Estimated by a model fitted to DFT

compound	method	remark	separation work [J/m²]
Ibam Ba2ZnSb2(110)/Pnma SrH2(100) junction	surrogate r2SCAN+rVV10	-	0.4
Cmmm Ta5B6(111)/I41md NbP(103) junction	surrogate r2SCAN+rVV10	-	3.2
Pm-3m ScPt(110)/Fm-3m Ni(110) junction	surrogate r2SCAN+rVV10	-	3.5
P63/mmc WS2(0001)/P63mc InN(11-20) junction	surrogate r2SCAN+rVV10	-	0.4
Pm-3n Nb3Ge(111)/P63/mmc Tm(0001) junction	surrogate r2SCAN+rVV10	-	3.2
I4/mcm Ta2Si(101) on P42/mnm MoO2(001)	surrogate r2SCAN+rVV10	-	3.3
P42/nmc ZrO2(100) on Fm-3m Cs2ZrCl6(100)	surrogate r2SCAN+rVV10	-	0.3
Pm-3m Ti3AlN(111)/R-3m CuInO2(01-12) junction	surrogate r2SCAN+rVV10	this method failed a lab check: work of separation	3.2
P6422 TaSi2(10-11) on Fm-3m PtSn2(111)	surrogate r2SCAN+rVV10	-	1.8
P-3m1 BaMg2Sb2(0001)/F-43m ZnSe(111)B junction	surrogate r2SCAN+rVV10	-	1.2
Fm-3m Au(110)/P42/mnm TaO2(110) junction	surrogate r2SCAN+rVV10	-	1.5
P-3m1 Co2AlSi2(01-11)/Cmcm ScSi(010) junction	surrogate r2SCAN+rVV10	-	2.3